| crystal | functional | remark | electron barrier [eV] |
|---|---|---|---|
| β-WP₂(010) contact on cubic KMgF₃(100) | ML-r²SCAN+rVV10 with HSE06 band edges | this method failed a lab check | 5.53 |
| C2/m NbAs2(001) on F-43m ZnS(111)B, fit 2 | ML-r²SCAN+rVV10 with HSE06 band edges | this method failed a lab check | 1.42 |
| I-4 Ni3P(110) on Pm-3m CsPbCl3(100) | ML-r²SCAN+rVV10 with HSE06 band edges | this method failed a lab check | 0.80 |
| cubic LaMg₂(111) contact on monoclinic InGa₃N₄(010) [wurtzite (11-20)] | ML-r²SCAN+rVV10 with HSE06 band edges | this method failed a lab check | 0.28 |
| Pnma PtSi(101) on P-4m2 HgCdTe2(100) [zincblende (110)], fit 2 | ML-r²SCAN+rVV10 with HSE06 band edges | this method failed a lab check | -0.20 |
| orthorhombic Cu₂GeTe₃(010) contact on monoclinic ZrS₃(001) | ML-r²SCAN+rVV10 with HSE06 band edges | this method failed a lab check | 0.29 |
| I41/amd Mo2N(001) on Fm-3m HoN(100) | ML-r²SCAN+rVV10 with HSE06 band edges | this method failed a lab check; 4f levels left out | -0.18 |
| Pnnm Pd2B(110) on P63mc CdS(11-20) | ML-r²SCAN+rVV10 with HSE06 band edges | this method failed a lab check | 0.50 |
| cubic CoAl(110) contact on tetragonal CuAlS₂(110) | ML-r²SCAN+rVV10 with HSE06 band edges | this method failed a lab check | 1.38 |
| β-Ta₂N(112̄1̄) contact on cubic CdF₂(111), fit 3 | ML-r²SCAN+rVV10 with HSE06 band edges | this method failed a lab check | 0.14 |
| C2/m TaAs2(10-1) on Cmc21 Cs2S3(110) | ML-r²SCAN+rVV10 with HSE06 band edges | this method failed a lab check | 1.92 |
| body-centered tetragonal In(101) contact on cubic BP(110) | ML-r²SCAN+rVV10 with HSE06 band edges | this method failed a lab check | 1.38 |
| Im-3m Nb(110) on P-31m CaSb2O6(10-11) | ML-r²SCAN+rVV10 with HSE06 band edges | this method failed a lab check | 0.35 |
| Fm-3m LaS(100) on Pnma Ca2Sn(100) | ML-r²SCAN+rVV10 with HSE06 band edges | this method failed a lab check | 0.17 |
| C15 NdMg₂(100) contact on orthorhombic OsP₂(101) | ML-r²SCAN+rVV10 with HSE06 band edges | this method failed a lab check; 4f levels left out | 0.74 |
| Cmcm NiB(010) on P21/c HfO2(10-1) | ML-r²SCAN+rVV10 with HSE06 band edges | this method failed a lab check | 2.50 |
| Fm-3m Cu(111) on Fm-3m CaO(100) | ML-r²SCAN+rVV10 with HSE06 band edges | this method failed a lab check | 2.62 |
| cubic TiW(111) [bcc (111)] contact on hexagonal CaAgAs(101̄0) | ML-r²SCAN+rVV10 with HSE06 band edges | this method failed a lab check | 0.03 |
| Chevrel-phase Mo₃Te₄(101̄1) contact on hexagonal GaN(112̄0) | ML-r²SCAN+rVV10 with HSE06 band edges | this method failed a lab check | 1.67 |
| Fm-3m LuS(100) on Pn-3m SiC2N4(111) | ML-r²SCAN+rVV10 with HSE06 band edges | this method failed a lab check | 1.83 |
| tetragonal W₅Si₃(110) contact on zinc-blende BeTe(110) | ML-r²SCAN+rVV10 with HSE06 band edges | this method failed a lab check | 1.32 |
| fcc Pd(110) contact on cubic Lu₂Ti₂O₇(100) | ML-r²SCAN+rVV10 with HSE06 band edges | this method failed a lab check | 1.57 |
| face-centered cubic Ag(110) contact on cubic Cu₃TaS₄(110), fit 2 | ML-r²SCAN+rVV10 with HSE06 band edges | this method failed a lab check | 1.32 |
| A15 Nb₃Te(100) contact on monoclinic HfSe₃(001) | ML-r²SCAN+rVV10 with HSE06 band edges | this method failed a lab check | 0.08 |
| Fm-3m LaSe(100) on C2/c Al2Ge2O7(11-1) | ML-r²SCAN+rVV10 with HSE06 band edges | this method failed a lab check | 0.70 |
| hexagonal Tc(101̄1) contact on ZnS(100) [Fm3̄m] | ML-r²SCAN+rVV10 with HSE06 band edges | this method failed a lab check | -0.06 |
| cubic TiC(100) contact on hexagonal GaN(112̄0) | ML-r²SCAN+rVV10 with HSE06 band edges | this method failed a lab check | 1.22 |
| cubic ZrN(100) contact on cubic In₂O₃(110) | ML-r²SCAN+rVV10 with HSE06 band edges | this method failed a lab check | -0.47 |
| orthorhombic Pd₇Se₄(100) contact on hexagonal MoSe₂(0001) | ML-r²SCAN+rVV10 with HSE06 band edges | this method failed a lab check | 0.67 |
| cubic TiW(100) [bcc (100)] contact on tetragonal SnF₄(001) | ML-r²SCAN+rVV10 with HSE06 band edges | this method failed a lab check | 0.03 |
| hexagonal TaSi₂(101̄0) contact on rhombohedral ZnGeO₃(0001) | ML-r²SCAN+rVV10 with HSE06 band edges | this method failed a lab check | 0.31 |
| hexagonal Pt₂B(0001) contact on tetragonal AlGaAs₂(100) [zincblende (110)] | ML-r²SCAN+rVV10 with HSE06 band edges | this method failed a lab check | 0.91 |